## CuAlSi2As4 (P-42c), Cu on Si's site
ML-DFT-HSE06 results
remark: further charges may be stable
donor level (0/+1) above Ev: 0.0 eV

## Ga3AlN4 (I-42m), N interstitial
ML-r²SCAN with HSE06 band edges results
remark: further charges may be stable
donor level (0/+1) above Ev: 2.3 eV

## KCdSb (P4/nmm), Tm on Cd's site
ML-DFT-HSE06 results
remark: further charges may be stable; 4f levels left out
donor level (0/+1) above Ev: 0.4 eV

## MgZn3Te4 (P-43m), Te vacancy
ML-DD-RSH-CAM results
remark: further charges may be stable
donor level (0/+1) above Ev: 1.4 eV